Approximate values: calculated results with some random noise added.

In this work, the upper bound on the migration barrier (in all three dimensions) for Ga-vacancy-assisted migration of Ga-site Sc in Ga2O3 (C2/m, β-phase, q = -3) (remark: r2SCAN's barrier changed by -0.47 eV from the smaller supercell to the larger, so it may not be converged in the cell's size) at the approximate r2SCAN level is 3.27 eV.
What does approximate r2SCAN give for the upper bound on the migration barrier (in all three dimensions) of B migration by the interstitial mechanism in ZrO2 (P42/nmc, tetragonal, charge +3) (remark: With this defect the whole of the smaller supercell can distort from the tetragonal structure, and fall in r2SCAN by 0.2 eV)? 2.0 eV.
For Zr_{i} diffusion in Ga2O3 (C2/m, β-phase, q = +4) (remark: In r2SCAN a form with the displaced host atom further from the guest, or the host further rearranged, lies up to 0.2 eV below the lowest compact form), approximate r2SCAN gives the upper bound on the migration barrier (in all three dimensions) as 2.1 eV.
Entry for Zr-vacancy-assisted migration of Zr-site Ga in ZrO2 (P2_1/c, monoclinic, q = -5) (remark: The guest and the vacancy have formal charges of one sign, so they may repel, and be kept together only by the definition): approximate r2SCAN upper bound on the migration barrier (within the (1 0 0) plane) = about 2.77 eV.
Next is Li migration by the vacancy mechanism in ZnO (P63mc, wurtzite, on Zn's site, paired with a vacancy of Zn, charge -3) (remark: The guest and the vacancy have formal charges of one sign, so they may repel, and be kept together only by the definition), where approximate r2SCAN puts the upper bound on the migration barrier (in all three dimensions) at about 1.21 eV.
For Hf-vacancy-assisted migration of Hf-site Y in HfO2 (P2_1/c, monoclinic, q = -5) (remark: The guest and the vacancy have formal charges of one sign, so they may repel, and be kept together only by the definition), the upper bound on the migration barrier (within the (1 0 0) plane) at the approximate r2SCAN level of theory is 2.96 eV.
